Estimates, from a fitted model

Product: TlYb(MoO4)2
ML-estimated thermal expansion coefficient α: 11.0 10⁻⁶/K

Product: Ba5NbN5
ML-estimated static relative permittivity: 26.4